Estimates for ideal, clean interfaces

GaSb(110) [F-43m]/B6As(01-12) [R-3m] by surrogate r²SCAN+rVV10 => work of separation 1.35 J/m²
Sc(0001) on top of α-cristobalite-structured SiO2(111) by surrogate r²SCAN+rVV10 (remark: this method failed a lab check: a work of adhesion's change between two substrates) => work of separation 2.15 J/m²
BaPd(111) [Cmcm]/IrO2(110) [P42/mnm] by surrogate r²SCAN+rVV10 => work of separation 2.55 J/m²
Cd(0001) on Si-ended CoSi(111) (FeSi structure) by surrogate r²SCAN+rVV10 (remark: this method has passed no lab check, and failed one on pairs that react) => work of separation 1.85 J/m²
CaSc2O4(100) [Pnma]/NbBO4(100) [I41/amd] by surrogate r²SCAN+rVV10 => work of separation 1.22 J/m²
TaAs2(20-1) [C2/m]/YB4(001) [P4/mbm] by surrogate r²SCAN+rVV10 => work of separation 2.41 J/m²
HoTl(110) [Pm-3m]/PrMg2(111) [Fd-3m] by surrogate r²SCAN+rVV10 => work of separation 1.92 J/m²
R-3m B13C2(0001) on Fm-3m Pd(100) by surrogate r²SCAN+rVV10 => work of separation 4.45 J/m²
P4/mmm FeNi(100) on I41/a CaMoO4(001) by surrogate r²SCAN+rVV10 (remark: this method failed a lab check: work of separation) => work of separation 1.48 J/m²
TaIr3(111) [Pm-3m]/ScRh3(110) [Pm-3m] by surrogate r²SCAN+rVV10 => work of separation 4.53 J/m²
Nb3Sn(100) [Pm-3n]/HfS3(001) [P21/m] by surrogate r²SCAN+rVV10 (remark: this method failed a lab check: work of separation) => work of separation 2.34 J/m²
P43212 Cu2S(101) on I4mm BaSrTi2O6(110) [perovskite (100)] by surrogate r²SCAN+rVV10 => work of separation 0.67 J/m²
AuZn(100) [Pm-3m]/Rb2PtS2(001) [Immm] by surrogate r²SCAN+rVV10 (remark: this method failed a lab check: work of separation) => work of separation 0.66 J/m²
ZrIr3(100) [Pm-3m]/TeO2(100) [P41212] by surrogate r²SCAN+rVV10 (remark: this method failed a lab check: work of separation) => work of separation 3.13 J/m²
BaSnO3(110) [Pm-3m]/CaSnO3(001) [Pnma] by surrogate r²SCAN+rVV10 => work of separation 3.18 J/m²
CoSi(110) [P213]/TaB(010) [Cmcm] by surrogate r²SCAN+rVV10 => work of separation 4.65 J/m²